Compound & Symmetry & Case & Theory & Remark & Result \\
\hline
Ti2TaZn & I4/mmm & (001) surface & ML-r²SCAN & - & γ_surf 2.0 J m-2 \\
BiOI monolayer/Cd (10-10) interface & - & - & ML-r2SCAN+rVV10 & - & unrelaxed work of separation W_sep 0.3 J m-2 \\
Cs2Sn2O5 & P21/c & In on Sn's site & ML-r2SCAN with HSE06 band edges & further charges may be stable & acceptor level (0/-) above E_v 1.5 eV \\
ordered Mg₀.₇₅Zn₀.₂₅O & P4/mmm & chlorine-on-oxygen substitution & ML-HSE06 & further charges may be stable & donor level (+/0) above E_v 4.5 eV \\
Ti₀.₈₇Hf₀.₁₃O₂ glass & - & - & ML-r2SCAN with HSE06's shift & a learned potential made the glass; this method failed a lab check & estimated Tauc optical gap 4.0 eV \\
Fm-3m K2Te(111) on Fm-3m Xe(111) & - & - & ML-r2SCAN+rVV10 with HSE06 band edges & - & valence band offset E_v(K₂Te) − E_v(Xe) 4.1 eV \\
MgCd2Te3 & Imm2 & (101) surface & ML-r²SCAN & - & valence band maximum below the vacuum level 5.7 eV \\
CaZrFe₂C₄O₁₄ & P-1 & - & ML-r²SCAN & - & formation energy from the elements -2.0 eV atom⁻¹ \\
RbEuO₂ & R-3m & - & ML-PBEsol+U & - & static dielectric constant 16 \\
amorphous B55H40Si5 at 1.976 g/cm³ & - & - & ML-r²SCAN & a learned potential made the glass & static k value 9 \\
Ba₂B₄Se₁₃ & P2₁/c & antimony-on-selenium substitution & ML-r2SCAN with HSE06 band edges & further charges may be stable & acceptor level (0/-) above E_v 1.0 eV \\
silicon magnesium oxynitride glass (Mg/(Si+Mg) = 0.12, N/(N+O) = 0.24) & - & - & ML-r²SCAN & a learned potential made the glass & ΔE_f -2.4 eV atom⁻¹ \\
In0.3125Al0.4375Ga0.25As0.1875P0.8125/Al0.0625Ga0.9375As on GaAs(110) & - & - & ML-HSE06 + SOC & this method failed a lab check & valence band offset E_v(In₀.₃₁₂₅Al₀.₄₃₇₅Ga₀.₂₅As₀.₁₈₇₅P₀.₈₁₂₅) − E_v(Al₀.₀₆₂₅Ga₀.₉₃₇₅As) -0.6 eV \\
trigonal Ge₂Sb₂Te₅ (0001)/tetragonal CuGaS₂ (110) stack & - & - & ML-r2SCAN+rVV10 with HSE06 band edges & - & valence band offset E_v(Ge₂Sb₂Te₅) − E_v(CuGaS₂) 0.6 eV \\
GeSe monolayer/Ru (11-20) interface & - & - & ML-r2SCAN+rVV10 with HSE06 band edges & this method failed a lab check & electron barrier height 0.9 eV \\
Bi3AsTeSe2 & Cm & - & ML-G0W0 with spin-orbit coupling & - & estimated band gap E_g 0.4 eV \\
K6HF5 & C2/m & - & ML-HSE06+D3 & - & formation energy from the elements -2.4 eV atom⁻¹ \\
K₂AcPuO₆ & R-3 & - & ML-r²SCAN & - & electron effective mass 16 m₀ \\
Bi₃SbSe₆(10-2) slab & P2₁/m & from the bulk band edges & ML-HSE06 & - & valence band maximum below the vacuum level 5.5 eV \\
Bi2P2Te6 & R-3 & Bi vacancy & ML-r2SCAN+rVV10 with HSE06 band edges & further charges may be stable & donor level (+/0) above E_v 0.3 eV \\
CdBeSeS & P1 & - & ML-r²SCAN & - & isotropic average of the lattice thermal conductivity tensor at 300 K without isotopic disorder (phonon Boltzmann equation, r2SCAN meta-GGA) 7 W/(m·K) \\
Hf₀.₆₇Sn₀.₁₃Se₀.₂ glass & - & - & ML-r2SCAN+rVV10 & a learned potential made the glass & energy of formation -0.5 eV atom⁻¹ \\
Sr₃Y₂Si₃ & Fmm2 & - & ML-r²SCAN & - & formation energy from the elements -0.5 eV atom⁻¹ \\
Si₀.₅₉Mg₀.₃₃Ga₀.₀₈O₁.₆₃ glass & - & - & ML-r²SCAN & a learned potential made the glass & static k value 6.3 \\
aluminum strontium oxynitride glass (Sr/(Al+Sr) = 0.13, N/(N+O) = 0.43) & - & - & ML-r²SCAN & a learned potential made the glass & static k value 10 \\
aluminium carbide & R-3m & silicon-on-aluminum substitution & ML-r2SCAN with HSE06 band edges & further charges may be stable & donor level (+/0) above E_v 2.2 eV \\
Zr6CoRh & I4/mmm & - & ML-r²SCAN & - & formation energy from the elements -0.3 eV atom⁻¹ \\
CaRh₂P₂(100) slab & P4/nmm & - & ML-r²SCAN & - & γ_surf 0.9 J m-2 \\
ZrO₂–CuTa interface, with 4.5 O/nm² at the interface & - & - & ML-r²SCAN & a learned potential made the glass & unrelaxed work of separation 3.4 J m-2 \\
crystalline Zr3HfN4 on amorphous ZrO2 with 2 O/nm² between them & - & - & ML-r²SCAN & a learned potential made the glass; this method failed a lab check & effective metal work function 3.6 eV \\
Ba₂Mn₃(SeO₃)₆(001) slab & P2 & from the bulk band edges & ML-r2SCAN+U & - & valence band maximum below the vacuum level 5.4 eV \\
tristrontium tungstate & R-3 & carbon-on-oxygen substitution & ML-r2SCAN with HSE06 band edges & further charges may be stable & donor level (+/0) above E_v 3.2 eV \\